{"formula": "cubic BaSnO₃(110) on a monoclinic Zn₃Mo₂O₉(001) substrate", "xc": "ML-r2SCAN+rVV10", "shortest distance across [Å]": 1.9}